Crystal	Symmetry	Functional	Work function Φ [eV]
NbAu2 (1 0 3) surface	I4/mmm	ML-r2SCAN meta-GGA	4.8